# Output of a DFT surrogate for materials that may not exist

| formula | symmetry | case | theory | remark | result |
|---|---|---|---|---|---|
| tetragonal Y2ScMg3 | P4/mmm | - | ML-DFT-r2SCAN | - | estimated electronic band gap 0.00 eV |
| monoclinic AgPSe3 | C2/m | - | ML-DFT-r2SCAN | - | static ε_r 12.7 |
| monoclinic YMn2BC | Cm | B_Mn + Mn_B antisite pair, charge: 0 | ML-DFT-r2SCAN | - | formation energy of a pair of neighbouring anti-site defects 2.84 eV |
| orthorhombic Pt3Sb2S8 | Pbam | - | ML-DFT-r2SCAN | - | shear modulus of elasticity 14.7 GPa |
| cubic V3GaPt | Pm-3m | - | ML-DFT-r2SCAN | - | intraband plasma frequency 2.56 eV |
| Mg2CoF6 | R3 | - | ML-r2SCAN+U and HSE06 | - | high-frequency dielectric constant 2.02 |
| triclinic Sr4Ca4SiTeP6 | P-1 | - | ML-r2SCAN+rVV10 | - | incompressibility 48.9 GPa |
| orthorhombic SiSe2 (110)/cubic BaSnO3 (110) | - | - | ML-r2SCAN+rVV10 | this method failed a lab check | work of separation 0.30 J m⁻² |